Machine-learning estimates, not calculations

surrogate r2SCAN+rVV10 predicts that TiN(100) (Fm-3m) on top of PdGe(111) (Pnma) has a work of separation of 1.5 J/m². surrogate r2SCAN+rVV10 predicts that Cr3Si(100) (Pm-3n) on top of Bi2Ir2O7(100) (Fd-3m) has a work of separation of 3.54 J/m². surrogate r2SCAN+rVV10 gives LaSb(100) (Fm-3m) on top of TaRu(101) (P4/mmm) a work of separation of 2.3 J/m². surrogate r2SCAN+rVV10 predicts that the In(101)–MgF2(101) interface (remark: this method failed a lab check: a work of adhesion's change between two substrates) has a work of separation of 0.29 J/m². surrogate r2SCAN+rVV10 predicts that Ta2Te3(20-1) (C2/m) on top of Ag3AsS4(010) (Pmn21) (remark: this method failed a lab check: work of separation) has a work of separation of 0.29 J/m². surrogate r2SCAN+rVV10 gives BAs(110) (F-43m) on top of ZnCr2O4(110) (Fd-3m) a work of separation of 1.96 J/m². surrogate r2SCAN+rVV10 predicts that AgInSe2(101) (I-42d) on top of GeSb2Te4(0001) (R-3m) has a work of separation of 0.27 J/m². surrogate r2SCAN+rVV10 predicts that Im-3m W(100) on F-43m SiC(100) (remark: this method failed a lab check: work of separation) has a work of separation of 6.16 J/m². surrogate r2SCAN+rVV10 predicts that Pnnm FeP2(101) on F-43m YNiSb(100) has a work of separation of 2.42 J/m². surrogate r2SCAN+rVV10 predicts that VB(001) (Cmcm) on top of BaZrO3(110) (Pm-3m) (remark: this method failed a lab check: work of separation) has a work of separation of 1.77 J/m². surrogate r2SCAN+rVV10 gives ZrTe2(0001) (P-3m1) on top of Cs2Se3(110) (Cmc21) (remark: this method failed a lab check: work of separation) a work of separation of 0.28 J/m². surrogate r2SCAN+rVV10 gives RbHoSe2(11-20) (R-3m) on top of Ac2O3(01-11) (P-3m1) a work of separation of 1.16 J/m². surrogate r2SCAN+rVV10 predicts that MoO2(100) (P42/mnm) on top of NdBO3(100) (Pnma) (remark: this method failed a lab check: work of separation) has a work of separation of 1.47 J/m². surrogate r2SCAN+rVV10 gives Pbam Y4C5(110) on P-3m1 AgScSe2(10-10) (remark: this method failed a lab check: work of separation) a work of separation of 1.45 J/m². surrogate r2SCAN+rVV10 predicts that Li2S(110) (Fm-3m) on top of BiFeO3(11-20) (R3c) has a work of separation of 1.65 J/m². surrogate r2SCAN+rVV10 predicts that Ti5Si4(001) (P41212) on top of Ni(100) (Fm-3m) has a work of separation of 4.48 J/m². surrogate r2SCAN+rVV10 predicts that TaIr3(111) (Pm-3m) on top of Pd5B2(100) (C2/c) has a work of separation of 4.35 J/m². surrogate r2SCAN+rVV10 gives YSi2(11-20) (P6/mmm) on top of LiCl(100) (Fm-3m) (remark: this method failed a lab check: work of separation) a work of separation of 0.39 J/m². surrogate r2SCAN+rVV10 gives Ni3Se2(01-12) (R32) on top of RbHoSe2(10-14) (R-3m) (remark: this method failed a lab check: work of separation) a work of separation of 0.42 J/m². surrogate r2SCAN+rVV10 gives CaMgC2O6(10-14) (R-3) on top of BeSiN2(010) (Pna21) a work of separation of 0.78 J/m². surrogate r2SCAN+rVV10 gives YMg(100) (Pm-3m) on top of Tb(10-10) (P63/mmc) a work of separation of 2 J/m². surrogate r2SCAN+rVV10 gives YAg(110) (Pm-3m) on top of BaMoO4(101) (I41/a) (remark: this method failed a lab check: work of separation) a work of separation of 1.29 J/m². surrogate r2SCAN+rVV10 predicts that Fe3Si(110) (Fm-3m) on top of ZnAl2O4(110) (Fd-3m) (remark: this method failed a lab check: work of separation) has a work of separation of 1.94 J/m². surrogate r2SCAN+rVV10 gives P63/mmc Zn(0001) on C2/m ZnV2O6(001) (remark: this method failed a lab check: work of separation) a work of separation of 0.48 J/m². surrogate r2SCAN+rVV10 predicts that Er(10-10) (P63/mmc) on top of Y3Ge5(011) (Fdd2) has a work of separation of 2.66 J/m². surrogate r2SCAN+rVV10 gives ThRh3(111) (Pm-3m) on top of Ti2AlC(0001) (P63/mmc) a work of separation of 4.49 J/m². surrogate r2SCAN+rVV10 gives RuB2(100) (Pmmn) on top of NbAu2(10-10) (P6/mmm) a work of separation of 5.22 J/m². surrogate r2SCAN+rVV10 predicts that the Ir(111)–OsO2(101) interface (remark: this method has passed no lab check, and failed one on pairs that react) has a work of separation of 2.53 J/m². surrogate r2SCAN+rVV10 gives Ni3C(11-23) (R-3c) on top of Pt2Si(101) (I4/mmm) a work of separation of 3.03 J/m². surrogate r2SCAN+rVV10 predicts that TiIr3(110) (Pm-3m) on top of ZrSe3(001) (P21/m) (remark: this method failed a lab check: work of separation) has a work of separation of 2.38 J/m². surrogate r2SCAN+rVV10 predicts that Pm-3m TmMg(100) on P4/nmm LaCuOS(102) (remark: this method failed a lab check: work of separation) has a work of separation of 2.02 J/m². surrogate r2SCAN+rVV10 gives the W(110)–HfSiO4(101) interface (remark: this method failed a lab check: a work of adhesion's change between two substrates) a work of separation of 1.67 J/m².